Task: estimate the ML-r2SCAN+rVV10 result for the P63/m Nb3Se4(10-10)/P42/mmc PtS(101) interface (remark: this method failed a lab check).
Answer: ideal work of separation 1.44 J m⁻²

Task: estimate the ML-r2SCAN+rVV10 result for the P63/mcm Ta5N6(0001)/P-3m1 CaCd2P2(0001) interface (remark: this method failed a lab check).
Answer: ideal work of separation 1.87 J m⁻²